{"formula": "Pt(111) on a BeO(10−10) substrate", "xc": "ML-r2SCAN+rVV10", "remark": "this method failed a lab check", "work of separation [J/m²]": 0.79}
{"formula": "Ag(001) on a MgF2(110) substrate", "xc": "ML-r2SCAN+rVV10", "remark": "this method failed a lab check", "work of separation [J/m²]": 0.52}